Estimated by a model fitted to DFT

formula  space group  system  functional  remark  result
Si2N2O  Cmc21, No. 36  Sc_{Si}–Mn_{Si} complex  estimated DFT-HSE06  shallow levels aren't counted  ε(-2/-3) − Ev 4.9 eV
monoclinic ZrO2  -  C_{i}–Be_{i} complex  estimated DFT-HSE06  shallow levels aren't counted  ε(0/-2) − Ev 4.82 eV
HfZrO4  Pc  Ca on Hf's site next to Si on Hf's site, an ordered alloy  ML-predicted DFT-HSE06  shallow levels aren't counted  ε(0/-2) − Ev 1.5 eV
low quartz (SiO2)  -  Fe_{i}–Ga_{Si} complex  surrogate DFT-HSE06  shallow levels aren't counted  ε(+1/0) − Ev 3 eV
4H-SiC  -  In_{Si}–C_{Si} complex  surrogate DFT-HSE06  shallow levels aren't counted  ε(0/-1) − Ev 0.67 eV
diamond cubic Si  Fd-3m  Ag on Si's site next to interstitial Mn  ML-predicted DFT-HSE06  shallow levels aren't counted  ε(0/-1) − Ev 0.97 eV
hafnium oxide HfO2  Pca21, No. 29  Zr_{Hf}–Ni_{Hf} complex  ML-estimated DFT-HSE06  shallow levels aren't counted  ε(-2/-3) − Ev 5.04 eV
aluminum nitride AlN  -  Ni_{i}–V_{Al} complex  estimated DFT-HSE06  shallow levels aren't counted  ε(+2/+1) − Ev 0.5 eV